* In0.75Al0.1875Ga0.0625As/In0.75Ga0.25As heterostructure (substrate: AlSb(001)): ML-HSE06 + SOC (remark: this method failed a lab check) conduction band offset Ec(In0.75Ga0.25As) − Ec(In0.75Al0.1875Ga0.0625As) -0.22 eV
* In0.25Ga0.75As/Al0.875Ga0.125As0.9375Sb0.0625 heterostructure (substrate: Ge(110)): ML-HSE06 + SOC (remark: this method failed a lab check) conduction band offset Ec(Al0.875Ga0.125As0.9375Sb0.0625) − Ec(In0.25Ga0.75As) 0.29 eV
* GaAs0.125P0.875/GaAs0.875P0.125 heterostructure (substrate: GaAs(001)): ML-HSE06 + SOC (remark: this method failed a lab check) conduction band offset Ec(GaAs0.875P0.125) − Ec(GaAs0.125P0.875) -0.01 eV
* In0.6875Ga0.3125As0.875Sb0.125/InAs heterostructure (substrate: GaSb(110)): ML-HSE06 + SOC (remark: this method failed a lab check) conduction band offset Ec(InAs) − Ec(In0.6875Ga0.3125As0.875Sb0.125) 0.03 eV
* In0.0625Al0.25Ga0.6875N/In0.125Al0.875N heterostructure (substrate: GaN(0001)): ML-HSE06 + SOC (remark: this method failed a lab check) conduction band offset Ec(In0.125Al0.875N) − Ec(In0.0625Al0.25Ga0.6875N) 0.54 eV
* Hg0.1875Mg0.8125S/Si0.125Ge0.875 heterostructure (substrate: GaAs(110)): ML-HSE06 + SOC (remark: this method failed a lab check) conduction band offset Ec(Si0.125Ge0.875) − Ec(Hg0.1875Mg0.8125S) 0.08 eV
* In0.4375Al0.1875Ga0.375As0.25P0.75/Al0.25Ga0.75As0.4375P0.5625 heterostructure (substrate: GaP(001)): ML-HSE06 + SOC (remark: this method failed a lab check) conduction band offset Ec(Al0.25Ga0.75As0.4375P0.5625) − Ec(In0.4375Al0.1875Ga0.375As0.25P0.75) 0.08 eV
* In0.1875Ga0.8125As/GaAs0.9375P0.0625 on In0.1875Ga0.8125P(001): ML-HSE06 + SOC (remark: this method failed a lab check) conduction band offset Ec(GaAs0.9375P0.0625) − Ec(In0.1875Ga0.8125As) 0.25 eV
* In0.4375Ga0.5625As/Al0.1875Ga0.8125As0.75Sb0.25 on Ge(110): ML-HSE06 + SOC (remark: this method failed a lab check) conduction band offset Ec(Al0.1875Ga0.8125As0.75Sb0.25) − Ec(In0.4375Ga0.5625As) 0.44 eV
* MgTe/Cd0.6875Mg0.3125Te heterostructure (substrate: GaP0.625Sb0.375(001)): ML-HSE06 + SOC (remark: this method failed a lab check) conduction band offset Ec(Cd0.6875Mg0.3125Te) − Ec(MgTe) -0.45 eV
* Zn0.5Cd0.5Se/In0.5Ga0.5As on InP(001): ML-HSE06 + SOC (remark: this method failed a lab check) conduction band offset Ec(In0.5Ga0.5As) − Ec(Zn0.5Cd0.5Se) -0.24 eV
* InP/In0.8125Ga0.1875P0.75Sb0.25 heterostructure (substrate: GaSb(110)): ML-HSE06 + SOC (remark: this method failed a lab check) conduction band offset Ec(In0.8125Ga0.1875P0.75Sb0.25) − Ec(InP) 0.01 eV
* GaAs0.0625Sb0.9375/In0.1875Al0.75Ga0.0625As0.625Sb0.375 heterostructure (substrate: GaSb(001)): ML-HSE06 + SOC (remark: this method failed a lab check) conduction band offset Ec(In0.1875Al0.75Ga0.0625As0.625Sb0.375) − Ec(GaAs0.0625Sb0.9375) 0.24 eV
* In0.6875Ga0.3125P/In0.5625Al0.4375P on Al0.5625Ga0.4375P(001): ML-HSE06 + SOC (remark: this method failed a lab check) conduction band offset Ec(In0.5625Al0.4375P) − Ec(In0.6875Ga0.3125P) -0.07 eV
* In0.25Ga0.75As0.75Sb0.25/GaAs heterostructure (substrate: GaAs(001)): ML-HSE06 + SOC (remark: this method failed a lab check) conduction band offset Ec(GaAs) − Ec(In0.25Ga0.75As0.75Sb0.25) 0.15 eV
* In0.3125Al0.6875As/In0.0625Al0.875Ga0.0625As heterostructure (substrate: In0.375Al0.625As(001)): ML-HSE06 + SOC (remark: this method failed a lab check) conduction band offset Ec(In0.0625Al0.875Ga0.0625As) − Ec(In0.3125Al0.6875As) -0.14 eV
* GaAs0.875Sb0.125/GaP heterostructure (substrate: ZnS0.875Se0.125(001)): ML-HSE06 + SOC (remark: this method failed a lab check) conduction band offset Ec(GaP) − Ec(GaAs0.875Sb0.125) 0.15 eV
* Si0.8125Ge0.15625Sn0.03125/Si0.03125Ge0.96875 heterostructure (substrate: Si0.625Ge0.375(001)): ML-HSE06 + SOC (remark: this method failed a lab check) conduction band offset Ec(Si0.03125Ge0.96875) − Ec(Si0.8125Ge0.15625Sn0.03125) 0.41 eV
* In0.1875Al0.0625Ga0.75As/Zn0.75Mg0.25Se heterostructure (substrate: GaAs(001)): ML-HSE06 + SOC (remark: this method failed a lab check) conduction band offset Ec(Zn0.75Mg0.25Se) − Ec(In0.1875Al0.0625Ga0.75As) 0.26 eV
* Hg0.1875Zn0.5Mg0.3125S0.25Te0.75/Hg0.125Mg0.875S0.25Se0.4375Te0.3125 heterostructure (substrate: ZnTe(001)): ML-HSE06 + SOC (remark: this method failed a lab check) conduction band offset Ec(Hg0.125Mg0.875S0.25Se0.4375Te0.3125) − Ec(Hg0.1875Zn0.5Mg0.3125S0.25Te0.75) 0.06 eV
* ZnS0.4375Te0.5625/GaAs0.5625P0.4375 on GaAs(001): ML-HSE06 + SOC (remark: this method failed a lab check) conduction band offset Ec(GaAs0.5625P0.4375) − Ec(ZnS0.4375Te0.5625) -0.20 eV
* CdTe/CdS0.1875Se0.0625Te0.75 heterostructure (substrate: MgTe(001)): ML-HSE06 + SOC (remark: this method failed a lab check) conduction band offset Ec(CdS0.1875Se0.0625Te0.75) − Ec(CdTe) -0.28 eV
* In0.375Ga0.625As0.25Sb0.75/Al0.625Ga0.375As0.3125Sb0.6875 heterostructure (substrate: InP(001)): ML-HSE06 + SOC (remark: this method failed a lab check) conduction band offset Ec(Al0.625Ga0.375As0.3125Sb0.6875) − Ec(In0.375Ga0.625As0.25Sb0.75) 0.50 eV
* Zn0.875Mg0.125S0.6875Se0.25Te0.0625/In0.875Ga0.125P heterostructure (substrate: GaAs(001)): ML-HSE06 + SOC (remark: this method failed a lab check) conduction band offset Ec(In0.875Ga0.125P) − Ec(Zn0.875Mg0.125S0.6875Se0.25Te0.0625) -0.38 eV